# ML estimates for known or invented materials

We ran ML-r2SCAN+rVV10 and r2SCAN on CaMgBr<sub>2</sub>F<sub>2</sub> (space group P6<sub>3</sub>mc, hexagonal) and found that its highest thickness-shear piezoelectric coupling K² is 3.6 %. When Ag<sub>2</sub>MgGeSe<sub>4</sub> (space group I-42m, tetragonal) is calculated with ML-r2SCAN+rVV10 and r2SCAN, the highest thickness-shear piezoelectric coupling K² is 2.7 %. We ran ML-r2SCAN and HSE06 on VPtIrO<sub>6</sub> (space group P3<sub>1</sub>, trigonal) and found that its highest thickness-shear piezoelectric coupling K² is 1.1 %. We ran ML-r2SCAN+rVV10 and r2SCAN on ZnGa2Te4 (space group I-4) and found that its highest thickness-shear piezoelectric coupling K² is 0.2 %. When AlVMoO<sub>6</sub> (space group P4<sub>2</sub>nm, tetragonal) is calculated with ML-r2SCAN+U and HSE06, the highest thickness-shear piezoelectric coupling K² is 0.6 %. We ran ML-r²SCAN on NaBaSr<sub>4</sub>GeSe<sub>5</sub> (space group Amm2, orthorhombic) and found that its highest thickness-shear piezoelectric coupling K² is 1.9 %. When bismuth titanate (Bi<sub>4</sub>Ti<sub>3</sub>O<sub>12</sub>) (space group I-43d, cubic) is calculated with ML-r²SCAN, the highest thickness-shear piezoelectric coupling K² is 0.7 %. When LaZrF<sub>7</sub> (space group P2<sub>1</sub>, monoclinic) is calculated with ML-r²SCAN, the highest thickness-shear piezoelectric coupling K² is 0.9 %.